Surrogate-model predictions

According to ML-r2SCAN+rVV10, F-43m GaP(110) on Pnma SrIn2O4(001) has a work of separation of 1.13 J/m^2.

According to ML-r2SCAN+rVV10, CaSnO3(01-12) [R-3] on CuBS2(101) [I-42d] has a work of separation of 0.85 J/m^2.

According to ML-r2SCAN+rVV10, Ta5N6(0001) [P6_3/mcm] on YbHg(100) [Pm-3m] has a work of separation of 2.34 J/m^2.

At the ML-r2SCAN+rVV10 level, BaSrTi2O6(110) [I4mm] [perovskite (100)] on CuScO2(11-20) [P6_3/mmc] shows a work of separation of 1.6 J/m^2.

At the ML-r2SCAN+rVV10 level, AlInAs2(001) [P-4m2] [zincblende (100)] on LaAsTe(001) [Pnma] shows a work of separation of 0.84 J/m^2.

According to ML-r2SCAN+rVV10, CaSb2O6(10-11) [P-31m] on SrMoO4(101) [I4_1/a] has a work of separation of 1.34 J/m^2.

At the ML-r2SCAN+rVV10 level, NiAl(110) [Pm-3m] on HfRu(111) [Pm-3m] shows a work of separation of 4.12 J/m^2.

At the ML-r2SCAN+rVV10 level, ScRh3(100) [Pm-3m] on Bi2SiO5(100) [Cmc2_1] (remark: this method failed a lab check: work of separation) shows a work of separation of 3.01 J/m^2.

At the ML-r2SCAN+rVV10 level, Pd3Te2(010) [Cmcm] on BaO(100) [Fm-3m] (remark: this method failed a lab check: work of separation) shows a work of separation of 1.14 J/m^2.

According to ML-r2SCAN+rVV10, Pm-3m Ti3InN(100) on Fm-3m LiH(100) (remark: this method failed a lab check: work of separation) has a work of separation of 1.83 J/m^2.

According to ML-r2SCAN+rVV10, AlB2(0001) [P6/mmm] on TaN(10-11) [P-62m] has a work of separation of 2.88 J/m^2.

According to ML-r2SCAN+rVV10, I4/mmm Sr4As2O(101) on Pnnm FeP2(001) has a work of separation of 1.54 J/m^2.